Q: What does ML-r²SCAN+rVV10 give for a (02-21)-oriented surface of rhombohedral scandium fluoride (space group R-3c)?
A: The ionization energy is 9.81 eV.

Task: estimate the ML-r²SCAN+rVV10 result for P63/mmc NiSb(0001) on Pna21 MgSiN2(100) (remark: this method failed a lab check).
Answer: work per unit area to separate the interface into two free surfaces 2.37 J m⁻²

Task: estimate the ML model of a dielectric-dependent hybrid+SOC result for the junction between β-(AlxGa1−x)2O3 (x = 0.625) and β-Al0.25In0.25Ga1.5O3 (substrate: β-Al1.5Ga0.5O3(001)) (remark: this method failed a lab check).
Answer: barrier height for electrons going from β-Al1.25Ga0.75O3 to β-Al0.25In0.25Ga1.5O3 -1.30 eV

Q: What does ML-r²SCAN give for ZnScF5 (space group C2/c)?
A: The incompressibility is 96 GPa.

Q: What does ML-r²SCAN give for an isolated Al solute atom in titanium (Ti) (space group P6_3/mmc)?
A: The solution energy referenced to the solute's elemental chemical potential is -1.01 eV.

Q: What does ML-r²SCAN+rVV10 give for Pm-3m MgAg(100) on Pm-3m HoLa(100) (remark: this method failed a lab check)?
A: The work per unit area to separate the interface into two free surfaces is 2.24 J m⁻².

Q: What does ML-r²SCAN+rVV10 give for Na3Mn2CrS6 (space group Cmc2_1)?
A: The shear modulus G is 19.2 GPa.

Q: What does ML-r²SCAN give for an Au2Bi contact to InGaAs2(001)?
A: The γ_int is 0.43 J m⁻².

Q: What does ML-r²SCAN with HSE06 band edges give for tellurium on the beryllium site in MgBeTe2 (space group Pna2_1) (under the most favorable growth conditions for the defect) (remark: further charges may be stable)?
A: The formation energy with the Fermi level at midgap is 1.81 eV.

Task: estimate the ML-r²SCAN result for Fe3Co4In (space group P4/mmm).
Answer: shear modulus G 99 GPa

Task: estimate the ML-HSE06+SOC result for the junction between InxAl1−xAs (x = 0.875) and AlAs1−xSbx (x = 0.75) (substrate: InP(001)) (remark: this method failed a lab check).
Answer: barrier height for holes going from In0.875Al0.125As to AlAs0.25Sb0.75 -0.23 eV

Q: What does ML-r²SCAN give for Mg2Nb2Pd (space group I4/mmm)?
A: The intraband plasma frequency is 4.51 eV.

Task: estimate the ML model of a dielectric-dependent hybrid+SOC result for the junction between NaNbO3 and K0.5Ag0.5Ta0.75Sb0.25O3 (substrate: GdScO3(001)) (remark: this method failed a lab check).
Answer: barrier height for holes going from NaNbO3 to K0.5Ag0.5Ta0.75Sb0.25O3 0.06 eV

Q: What does ML-r²SCAN+U give for Ca6Gd2ZrTc3W3O23 (space group C2/c)?
A: The mean linear CTE at 300 K is 7.1 10⁻⁶/K.

Task: estimate the ML-HSE result for a (001)-oriented surface of Sr4Nb2TlAgO11 (space group P-1) (from the bulk band edges).
Answer: ionization energy 4.78 eV

Q: What does ML-r²SCAN and r²SCAN+rVV10 give for KMnP (space group P4/nmm)?
A: The ε(0) is 9.7.